Estimates for ideal, clean interfaces

## indium monosulfide (101)/silicon carbide (111)B [F-43m] interface
ML-r2SCAN+rVV10 results
work of separation: 1.58 J/m²

## dinickel silicide (001)/nickel monoboride (110) interface
ML-r2SCAN+rVV10 results
work of separation: 3.63 J/m²

## R-3m SmSI(0001) on Fm-3m K2Se(111)
ML-r2SCAN+rVV10 results
work of separation: 0.21 J/m²

## Pnma Ni2Si(101) on P6/mmm YGa2(0001)
ML-r2SCAN+rVV10 results
work of separation: 3.24 J/m²

## ditantalum nitride (10-10)/CoSn(10-10) interface
ML-r2SCAN+rVV10 results
work of separation: 3.26 J/m²

## Ca(001) on Ti-ended Ti2GaC(0001) (211 MAX structure)
ML-r2SCAN+rVV10 results
remark: this method has passed no lab check, and failed one on pairs that react
work of separation: 2.04 J/m²

## ditungsten boride (101) (CuAl2 structure) with a magnesium(0001) overlayer
ML-r2SCAN+rVV10 results
remark: this method has passed no lab check, and failed one on pairs that react
work of separation: 2.81 J/m²

## Pnma Ir3Si4(100) on Pnma SrHfO3(010)
ML-r2SCAN+rVV10 results
remark: this method failed a lab check: work of separation
work of separation: 1.79 J/m²

## Im-3m K(110) on P63/mmc InSe(0001)
ML-r2SCAN+rVV10 results
remark: this method failed a lab check: work of separation
work of separation: 0.65 J/m²

## P4mm BaTiO3(100) on P21/m HfSe3(001)
ML-r2SCAN+rVV10 results
work of separation: 0.48 J/m²

## dizirconium silicide (211)/TbHg(110) interface
ML-r2SCAN+rVV10 results
work of separation: 2.5 J/m²

## hexagonal cobalt(10-10)/MgCu2(100) interface
ML-r2SCAN+rVV10 results
work of separation: 2.97 J/m²